Machine-learning estimates for possibly hypothetical materials (not simulated directly)

Compound & Space group & System & Method & Remark & Result \\
\hline
SrLaFeMoO6 & P21 & - & ML-r2SCAN+U and HSE06 & - & ε$_s$ 30.3 \\
Co(0001)–B-type pentoxide-structured Ta$_2$O$_5$(111) interface & - & - & ML-r2SCAN+rVV10 with HSE06 band edges & - & n-type barrier height 1.12 eV \\
KNaHf$_4$Pd$_3$S$_{15}$ & P2$_1$/c & - & ML-DFT-r2SCAN & - & predicted band gap 1.17 eV \\
Rb4KPu3O12 & C2/c & Pu and K on each other's sites, charge: 0 & ML-DFT-r2SCAN & - & close anti-site pair energy 2.75 eV \\
V(100)/ZnSnSb$_2$(100) stack & - & - & ML-r2SCAN+rVV10 & this method failed a lab check & interface separation energy 2.67 J m⁻² \\
BaNi$_2$F$_6$ & P4$_2$/mnm & - & ML-r2SCAN+U & - & E$_{form}$ -2.93 eV per atom \\
BaRh6Ga12 & R-3m & - & ML-DFT-r2SCAN & - & E$_{form}$ -0.58 eV per atom \\
Be$_2$ZnCd$_9$S$_{12}$ & I-42m & cadmium vacancy, Δμ at the growth limit of lowest defect ΔH$_f$ & ML-r2SCAN with HSE06 band edges & further charges may be stable & E$_{form}$ (E$_F$ at midgap) 1.80 eV \\
As₂BiGa₄Nb & Pmm2 & - & ML-DFT-r2SCAN & - & bulk modulus B 74 GPa \\
V₂GdK₂RbO₈ & P-3m1 & - & ML-DFT-r2SCAN & - & hole effective mass 4.2 m0 \\
Si$_{0.85}$Zr$_{0.15}$O$_{0.633}$N$_{0.911}$ glass & - & - & ML-r2SCAN+rVV10 & a learned potential made the glass & per-atom formation energy -1.85 eV per atom \\
orthorhombic barium dihydride & - & - & ML-DFT-r2SCAN & - & electronic contribution to the dielectric constant from r2SCAN 3.95 \\